crystal & space group & case & method & remark & result \\
\hline
AgZnAlF6 & P-31c & H_{i} defect, at the chemical potential limit most favorable to the defect & ML-r2SCAN with HSE06 band edges & further charges may be stable & defect formation enthalpy with the Fermi energy at midgap 2.05 eV \\
Al3Sc (111) coating on HfO2 (110) (polar orthorhombic hafnia type) & - & - & ML-r2SCAN+rVV10 with HSE06 band edges & - & barrier height Φ_Bn 1.97 eV \\
Cs2NaGaF6 & Fm-3m & - & ML-hybrid DFT (HSE06) & - & ε_∞ 2.19 \\
GdNi2O4 & C2/c & - & ML-hybrid DFT (HSE06) & - & estimated bandgap energy 2.15 eV \\